Estimated by a model fitted to DFT

According to ML-predicted r2SCAN+rVV10, a TaN(11-20) [P-62m]/MgSe(100) [Fm-3m] junction (remark: this method failed a lab check: work of separation) has a work of separation W_sep of 0.47 J/m2. According to ML-predicted r2SCAN+rVV10, Im-3m Na(110) on R-3c Ga2O3(10-11) (remark: this method failed a lab check: work of separation) has a work of separation W_sep of 1.48 J/m2. According to ML-predicted r2SCAN+rVV10, a WC(10-11) [P-6m2]/MnPS3(001) [C2/m] junction (remark: this method failed a lab check: work of separation) has a work of separation W_sep of 1.72 J/m2. At the ML-predicted r2SCAN+rVV10 level, Pnma Sr2Si(100) on Fm-3m MgO(100) shows a work of separation W_sep of 0.36 J/m2. According to ML-predicted r2SCAN+rVV10, an Ag(110) [Fm-3m]/BiTi8O7(010) [Cmmm] junction has a work of separation W_sep of 1.64 J/m2. At the ML-predicted r2SCAN+rVV10 level, a Cu2ZnSnS4(100) [I-4]/Cs2TeBr6(100) [Fm-3m] junction shows a work of separation W_sep of 0.18 J/m2. According to ML-predicted r2SCAN+rVV10, a LuS(100) [Fm-3m]/TiAl3(101) [I4/mmm] junction has a work of separation W_sep of 1.61 J/m2. At the ML-predicted r2SCAN+rVV10 level, a TiAl(110) [P4/mmm]/ZrSiO4(110) [I4_1/amd] junction (remark: this method failed a lab check: work of separation) shows a work of separation W_sep of 1.3 J/m2. At the ML-predicted r2SCAN+rVV10 level, Cu3Au(111) on Ti-ended CaTiO3(010) (orthorhombic perovskite structure) (remark: this method failed a lab check: a work of adhesion's change between two substrates) shows a work of separation W_sep of 0.99 J/m2. At the ML-predicted r2SCAN+rVV10 level, Pm-3m YAg(111) on Cmcm ZrSi(001) shows a work of separation W_sep of 2.24 J/m2. According to ML-predicted r2SCAN+rVV10, an IrGe(001) [Pnma]/Na(110) [Im-3m] junction has a work of separation W_sep of 1.57 J/m2. According to ML-predicted r2SCAN+rVV10, a Be(0001) [P6_3/mmc]/SrSnO3(001) [Pnma] junction (remark: this method failed a lab check: work of separation) has a work of separation W_sep of 2.49 J/m2.